Output of a DFT surrogate for known or invented materials.

crystal, symmetry, system, method, remark, result
Zr₃Mn₂Fe₆SnP₅, Immm, -, ML-PBEsol, -, formation energy -0.80 eV per atom
Y2HfS5, P212121, -, ML-r²SCAN, without LO-TO splitting, highest zone-center phonon 368 cm⁻¹
CoSi₂(110)–monolayer MoSi₂N₄ interface, -, -, ML-r2SCAN+rVV10 with HSE06 band edges, this method failed a lab check, electron barrier 1.14 eV
P6422 TaSi2(10-10) on P-1 Mg2V2O7(001), -, -, ML-r2SCAN+rVV10 with HSE06 band edges, this method failed a lab check, electron barrier 0.41 eV
Sr5GeP2, P21/c, -, ML-r²SCAN, -, bulk modulus 34.3 GPa
Ta₄AlN₃, P6₃/mmc, "aluminum interstitial migration, path: the easiest", ML-r2SCAN on a learned potential's paths, -, migration barrier 0.28 eV
amorphous Lu58Ga33Au9 oxide, -, -, ML-r2SCAN+rVV10, a learned potential made the glass, formation energy -2.98 eV/atom
NaCrTiO₄, P3m1, "neutral V_O defect, O-rich", ML-r2SCANh, -, formation energy 5.25 eV
Ba2ZnMoO6, Fm-3m, K on Ba's site, ML-r2SCAN with HSE06 band edges, further charges may be stable, transition level above valence band (0/-1) 0.68 eV
diamond(111)–TaAl₃ interface, -, -, ML-r2SCAN with HSE06 band edges, this method failed a lab check, electron barrier 4.37 eV
Sr6FeBi2O12, C2/m, at 300 K, ML-r2SCAN+U, -, isotopically pure lattice thermal conductivity 1.67 W/(m K)
MnCd2Br6, Pa-3, -, "ML-r2SCAN, quasi-harmonic to first order", -, mean linear thermal expansion at 300 K by r2SCAN 21.5 10⁻⁶/K
ZnS(001)–TaNi₂Ga interface, -, -, ML-r²SCAN, -, interface energy 0.86 J/m²
Na₆CrPS₁₃, P6̄2c, -, ML-r2SCAN+rVV10, -, shear modulus 10.3 GPa
Pt₃Si(111̄) (C2/m)/Ti₂AlN(0001) (P6₃/mmc) stack, -, -, ML-r2SCAN+rVV10, this method failed a lab check, work of separation 5.42 J/m²
Na2YF5, Cmcm, -, ML-r²SCAN, -, electronic permittivity 1.92